Q: What does ML-r²SCAN give for CsAcNb2O7 (P4/mmm, No. 123)?
A: The hole effective mass is 2.9 m₀.

Q: What does ML-r²SCAN give for NaNb3O8 (R-3m, No. 166)?
A: The hole effective mass is 3 m₀.